Estimated by a model fitted to DFT

With ML-r2SCAN+rVV10, we obtain for I-42m Ag2BaGeS4(001) on R-3m CuGaO2(01-12) a work of separation of 0.56 J/m².

With ML-r2SCAN+rVV10, we obtain for a PdSb<sub>2</sub>(100) (Pa-3)/Pa(110) (I4/mmm) junction a work of separation of 2.45 J/m².

With ML-r2SCAN+rVV10, we obtain for an Au(100) (Fm-3m)/MoP(10-11) (P-6m2) junction a work of separation of 2.71 J/m².

Calculations on Pt<sub>3</sub>Sn(111)/HfSi<sub>2</sub>(101) with ML-r2SCAN+rVV10 (remark: this method has passed no lab check, and failed one on pairs that react) yield a work of separation of 3.35 J/m².

Calculations on a Mo<sub>2</sub>N(001) (I4<sub>1</sub>/amd)/HfGeO<sub>4</sub>(001) (I4<sub>1</sub>/a) junction with ML-r2SCAN+rVV10 (remark: this method failed a lab check: work of separation) yield a work of separation of 1.87 J/m².

Calculations on Fm-3m Pt(100) on Fm-3m BaSe(100) with ML-r2SCAN+rVV10 (remark: this method failed a lab check: work of separation) yield a work of separation of 1.52 J/m².

With ML-r2SCAN+rVV10, we obtain for a NbN(100) (Fm-3m)/HgCdTe<sub>2</sub>(001) (P-4m2) [zincblende (100)] junction (remark: this method failed a lab check: work of separation) a work of separation of 0.84 J/m².

With ML-r2SCAN+rVV10, we obtain for I4/mcm CuAl2(101) on Im-3m Cr(100) a work of separation of 3.09 J/m².